# ML estimates for real and hypothetical materials (not calculations)

[ML-r2SCAN+rVV10] CaAsTe (P4/nmm): real permittivity ε′ at 633 nm = -3.0
[ML-r2SCAN] UAsS (I4/mmm): real permittivity ε′ at 633 nm = 1.3
[ML-r2SCAN] Ag3ZnGaAl (P21/m): real permittivity ε′ at 633 nm = -22.8
[ML-r2SCAN] Ba6RhS5 (C2/m): real permittivity ε′ at 633 nm = 5.6
[ML-r2SCAN] Sc5Mg2Rh2Si (P4/mbm): real permittivity ε′ at 633 nm = -2.1
[ML-r2SCAN] HfMn6InN2 (P4/mmm): real permittivity ε′ at 633 nm = 2.8
[ML-r2SCAN] Al5VRh6 (Immm): real permittivity ε′ at 633 nm = 3.1
[ML-r2SCAN] Cr4AlSi (P4/mmm): real permittivity ε′ at 633 nm = 14.6